{"compound": "CsCoCl₃", "space_group": "P6₃/mmc", "system": "(10-10) facet, from the bulk band edges", "method": "ML-r2SCAN+U", "electron affinity [eV]": 2.59}
{"compound": "CaMn2F6", "space_group": "P-31m", "system": "(10-11) surface, from the bulk band edges", "method": "ML-r2SCAN+U", "electron affinity [eV]": 2.37}